Compound, Symmetry, Theory, Splitting between the lowest and second-lowest conduction bands [eV]
LiSr3NbO6, R-3c, ML-r2SCAN meta-GGA, 0.06
C6H16AuBF4N4, C2/c, ML-r2SCAN+rVV10, 0.20
Sr3Te2Se, P-3m1, ML-r2SCAN+rVV10, 1.48
C4H6Al4, P21/c, ML-r2SCAN+rVV10, 0.13
OH4SO7, P2_1, ML-r2SCAN+rVV10, 0.68
Li3O(NO2), I4cm, ML-r2SCAN meta-GGA, 0.03
Be15Al5P5H8N12O5, P-1, ML-r2SCAN+rVV10, 0.28
Rb2HgSn, Cmcm, ML-r2SCAN meta-GGA, 0.22
Sr2Ca2Sb2O, I4/mmm, ML-r2SCAN+rVV10, 0.88
KAsClF3, P-1, ML-r2SCAN meta-GGA, 0.06
K2SrV2O7, C2/c, ML-r2SCAN meta-GGA, 0.01
Sc2TeO6, P4_2/mnm, ML-r2SCAN meta-GGA, 0.41
Ac2SiSnMoPbO12, I-4, ML-r2SCAN meta-GGA, 1.29
C34H35Sn3O2, R32, ML-r2SCAN+rVV10, 0.22
K4YPaF12, Cmcm, ML-r2SCAN meta-GGA, 0.02
RbNiAlH6, P1, ML-r2SCAN meta-GGA, 1.80